Estimates, from a fitted model

Columns: ML-estimated band gap energy [eV]; ML-estimated Debye characteristic temperature [K]; ML-estimated shear modulus [GPa]
V$_3$Zn$_5$IO$_{12}$ = 2.68 379 34
SnAsBr = 1.55 179 14
Si$_3$N$_{3.8}$Al$_{0.2}$ = 5.24 943 130
Li$_{0.77}$Na$_{0.23}$I = 5.76 185 11
W$_{0.95}$Mo$_{0.05}$S$_3$ (space group Pnma) = 1.67 203 17
KYSe$_2$ = 3.27 256 25
EuCuSiSe$_4$ = 1.45 202 20
Er(GaS$_2$)$_3$ = 2.82 286 26
AlSnSbS4 = 1.82 233 16
TlFe$_{0.5}$Pt$_{1.5}$S$_3$ = 1.05 181 20
Li$_2$Sn(BiS$_3$)$_2$ (space group P$\bar{3}$) = 1.17 234 20
SrMn2SnTe4 = 0.80 187 20
KCuS3I = 1.76 187 10
Hf$_{0.2}$Ti$_{0.8}$Se$_2$ = 0.09 224 24
Ag$_{0.4}$Tl$_{1.6}$Se$_3$ = 0.93 137 12
TmBiFe2O6 = 1.82 397 66
Rb$_2$Br$_6$Se = 2.05 138 7.7
CsSmCuSe3 = 1.52 180 17
Zn$_2$P$_{0.9}$Nb$_{0.1}$N$_3$ = 3.54 605 90
MnGe$_2$Se$_4$ = 1.39 195 18
Na$_5$GaTe$_4$ = 2.06 169 8
Bi$_{0.96}$Dy$_{0.04}$VO$_4$ = 2.60 310 36
CdTe$_{0.99}$Se$_{0.01}$Sb$_{0.01}$ = 1.47 159 14
phosphorus trifluoride = 7.72 160 3.7
Na$_{0.4}$Tl$_{1.6}$Se = 0.85 117 10
Ag$_{0.42}$K$_{0.58}$FeSe$_2$ (space group Cc) = 0.74 171 10
SrZnSiSe$_4$ (space group Ama2) = 3.20 233 21
Cs$_2$SCl$_6$ = 2.74 149 7.0
MnZnMo$_3$O$_{12}$ = 2.29 350 28
La$_{0.6}$Ti$_{1.4}$O$_{2.28}$N$_{0.66}$ = 0.70 540 80
NiRh$_{1.7}$Cr$_{0.3}$S$_4$ = 0.26 323 42
Ba$_2$InSbO$_6$ = 3.08 477 90